Estimated by a model fitted to DFT

Formula; Space group; Case; Functional; Remark; Result
sinoite (disilicon dinitride oxide); -; pair made of a Mn interstitial and an O vacancy (Mn_i–V_O); ML-DFT-HSE06; -; Eb for (V_O–Mn_i)[-2] formed from V_O[-1] + Mn_i[-1] (energy released on pairing) 1.69 eV
baddeleyite-type hafnia; -; pair made of an O-on-Hf antisite defect and substitutional Mg on the Hf site (O_Hf–Mg_Hf); estimated DFT-HSE06; shallow levels aren't counted; ε(+2/+1) − Ev 0.83 eV
zinc blende gallium(III) arsenide; F-43m; pair made of a vanadium interstitial and interstitial As; surrogate DFT-HSE06; shallow levels aren't counted; Ec − ε(+2/+1) 1.12 eV
c-silicon; -; pair made of a Li interstitial and a Cr interstitial (Li_i–Cr_i); ML-estimated DFT-HSE06; -; Eb for neutral defects (energy released on pairing) 0.34 eV
ZnTe; F-43m; Ga migration by the interstitial mechanism, zinc-blende, charge +3; surrogate DFT-r2SCAN; -; migration barrier 1.15 eV
wurtzite GaN; P63mc; Ba on Ga's site next to S on N's site; ML-DFT-HSE06; shallow levels aren't counted; Ec − ε(+1/0) 2.47 eV
4H-silicon carbide; -; pair made of a Na interstitial and a Be interstitial (Na_i–Be_i); surrogate DFT-HSE06; -; Eb for neutral defects (energy released on pairing) 0.43 eV
cubic copper(I) oxide; Pn-3m; pair made of substitutional Fe on the Cu site and substitutional Cl on the O site (Fe_Cu–Cl_O); ML-predicted DFT-HSE06; -; Eb for (Cl_O–Fe_Cu)[+1] formed from Cl_O[+1] + Fe_Cu[0] (energy released on pairing) 0.27 eV
zinc blende cadmium telluride; F-43m; pair made of a Na interstitial and substitutional Sb on the Cd site (Na_i–Sb_Cd); ML-predicted DFT-HSE06; -; Eb for neutral defects (energy released on pairing) -0.24 eV
SnO2; P42/mnm; Fe migration by the interstitial mechanism, rutile, charge +3; ML-predicted DFT-r2SCAN; -; migration barrier 0.58 eV
monoclinic ZrO2; P21/c; Nb on Zr's site next to Si on O's site; ML-estimated DFT-HSE06; shallow levels aren't counted; ε(+3/+1) − Ev 2.7 eV
sapphire (aluminum oxide); -; pair made of an Al vacancy and substitutional Ba on the Al site (V_Al–Ba_Al); surrogate DFT-HSE06; -; Eb for (Ba_Al–V_Al)[-3] formed from Ba_Al[-1] + V_Al[-2] (energy released on pairing) 0.98 eV
cubic magnesia; Fm-3m; pair made of substitutional F on the O site and substitutional Be on the Mg site (F_O–Be_Mg); surrogate DFT-HSE06; shallow levels aren't counted; ε(0/-1) − Ev 6.42 eV
alpha-SnO; P4/nmm; Mn on Sn's site next to interstitial Cu; estimated DFT-HSE06; shallow levels aren't counted; ε(+1/0) − Ev 0.25 eV
β-Ga2O3; C2/m; Mo on Ga's site next to N on O's site; ML-estimated DFT-HSE06; -; Eb for (Mo_Ga–N_O)[+4] formed from Mo_Ga[+3] + N_O[+1] (energy released on pairing) -0.82 eV
ZrSiO4; I41/amd; Mn on Zr's site next to interstitial Si; ML-estimated DFT-HSE06; shallow levels aren't counted; ε(+4/+3) − Ev 0.26 eV